Rough figures, taken from calculations and perturbed at random

Crystal; Symmetry; Case; Theory; Remark; Result
α-quartz silica; -; Au(i) diffusion, charge state +1; approximate DFT (r2SCAN); -; energy barrier for migration along [0 0 1] 0.26 eV
Al2O3; R-3c; Mg migration by the interstitial mechanism, corundum, charge +2; approximate DFT (r2SCAN); -; migration barrier for 3D diffusion 3.15 eV
hexagonal boron nitride; -; Sn(i) diffusion, charge state +2; approximate hybrid DFT (HSE06); -; migration barrier within the (0 0 1) plane 0.38 eV
fluorite-type calcium fluoride; -; Ta(i) diffusion, charge state +2, unpaired electrons: 1; approximate hybrid DFT (HSE06); -; migration barrier for 3D diffusion 3.43 eV
indium phosphide; -; vacancy-assisted diffusion of substitutional Zr on In sites, charge state -2; approximate DFT (r2SCAN); -; migration barrier for 3D diffusion 1.96 eV
Si3N4; P63/m; Na migration by the interstitial mechanism, β-phase, charge +1; approximate DFT (r2SCAN); -; energy barrier for migration along [0 0 1] 0.33 eV
polar orthorhombic hafnia; -; Na(i) diffusion, charge state +1; approximate DFT (r2SCAN); 2 of the search's elastic bands or relaxations gave no result, which could hide a lower path; energy barrier for migration along [0 0 1] 2.49 eV
anatase titanium dioxide; -; vacancy-assisted diffusion of substitutional F on O sites, charge state +3; approximate DFT (r2SCAN); "The guest and the vacancy have formal charges of one sign, so they may repel, and be kept together only by the definition; The lowest form's or the saddle's largest moves, in the smaller cell and then in HSE06, add up to over 0.8 Å, so HSE06's value is less sure"; migration barrier for 3D diffusion 1.67 eV